formula  theory  remark  Schottky barrier Φn [eV]
RhSn2/SiGe (110) contact  ML-r2SCAN with HSE06 band edges  this method failed a lab check  0.78
Cr3Si/Ge (110) contact  ML-r2SCAN with HSE06 band edges  this method failed a lab check  0.50
Y5Sn3/BAs (110) contact  ML-r2SCAN with HSE06 band edges  this method failed a lab check  1.43
IrGa/AlGaSb2 (001) contact  ML-r2SCAN with HSE06 band edges  this method failed a lab check  0.46
PtTe/6H-SiC (000-1) contact  ML-r2SCAN with HSE06 band edges  this method failed a lab check  1.30
Mo2C/ZnO (10-10) contact  ML-r2SCAN with HSE06 band edges  this method failed a lab check  -0.02
ScNiGa2/InAs (110) contact  ML-r2SCAN with HSE06 band edges  this method failed a lab check  -0.58
Y2In on InAs(001)  ML-r2SCAN with HSE06 band edges  this method failed a lab check  -0.68
HfSi2/O-terminated diamond (100) contact  ML-r2SCAN with HSE06 band edges  this method failed a lab check  2.96
ScNi2Ga/InGaP2 (001) contact  ML-r2SCAN with HSE06 band edges  this method failed a lab check  0.54
Au5Sn/AlGaAs2 (001) contact  ML-r2SCAN with HSE06 band edges  this method failed a lab check  1.09
VP4/InAs (100) contact  ML-r2SCAN with HSE06 band edges  this method failed a lab check  -0.34
PtZn on Si(111)  ML-r2SCAN with HSE06 band edges  this method failed a lab check  0.69
LaH2/InGaAs2 (110) contact  ML-r2SCAN with HSE06 band edges  this method failed a lab check  -0.24
Nb3Te/AlGaN2 (10-10) contact  ML-r2SCAN with HSE06 band edges  this method failed a lab check  1.70
VB2 on GaN(000-1)  ML-r2SCAN with HSE06 band edges  this method failed a lab check  0.63